Estimated by a model fitted to DFT

ML-estimated HSE06 gives a Sr–O defect pair (Sr_Si–O_i) in alpha-quartz SiO2 [P3_221, #154] a binding energy (positive if they attract) (Sr_Si(-2) + O_i(0) → Sr_Si–O_i(-2)) of 1.11 eV.

ML-estimated HSE06 gives a B–Mo defect pair (BSi–MoSi) in zircon-type HfSiO4 (remark: shallow levels aren't counted) a transition level above valence band (0/-1) of 4.11 eV.

ML-estimated r2SCAN predicts that As migration by the vacancy mechanism in C [Fd-3m] (diamond-cubic, on C's site, paired with a vacancy of C, charge +1) has a migration barrier of 8.83 eV.

estimated HSE06 predicts that a Ta–Te defect pair (TaHf–TeO) in o-HfO2 [Pca2_1, #29] has a binding energy (positive if they attract) (Fermi level at the conduction band's bottom) of 0.44 eV.

estimated HSE06 predicts that P on Si's site next to interstitial Li in 4H-SiC [P63mc] has a binding energy (positive if they attract) (Fermi level at the valence band's top) of -0.43 eV.

ML-estimated r2SCAN gives Ag interstitial migration in cubic In2O3 [Ia-3, #206] (bixbyite, q = +2) a migration barrier of 0.76 eV.

ML-r2SCAN predicts that Mo interstitial migration in InP (q = +2) has a migration barrier of 1.12 eV.

surrogate HSE06 predicts that a P–Co defect pair (P_Mo–Co_i) in molybdenite (MoS2) [P6_3/mmc, #194] has a binding energy (positive if they attract) (Fermi level at mid-gap) of 0.76 eV.

estimated r2SCAN gives N migration by the vacancy mechanism in ZrO2 [P21/c] (monoclinic, on O's site, paired with a vacancy of O, charge +3) a migration barrier of 1.82 eV.

ML-HSE06 gives Cd on W's site next to S on Se's site in 2H-WSe2 [P63/mmc] (remark: shallow levels aren't counted) a transition level above valence band (-2/-3) of 1.34 eV.

ML-estimated r2SCAN predicts that Pd migration by the interstitial mechanism in La2O3 [P-3m1] (hexagonal, charge +2) has a migration barrier of 1.52 eV.

surrogate HSE06 predicts that an As–Mn defect pair (As_N–Mn_i) in AlN (remark: shallow levels aren't counted) has a transition level above valence band (+4/+3) of 0.1 eV.

ML-estimated r2SCAN predicts that the F–vacancy pair moving on the P sublattice in GaP (q = -1) has a migration barrier of 2.67 eV.

ML-predicted HSE06 gives an In–W defect pair (InAl–WAl) in sapphire (Al2O3) (remark: shallow levels aren't counted) a transition level above valence band (-1/-2) of 7.21 eV.

ML-predicted HSE06 gives a Si–H defect pair (Si_O–H_i) in rutile TiO2 a binding energy (positive if they attract) (between neutral defects) of 0.83 eV.

ML-predicted HSE06 gives an Al–In defect pair (AlCa–InCa) in cubic CaF2 [Fm-3m, #225] a binding energy (positive if they attract) (between neutral defects) of 2 eV.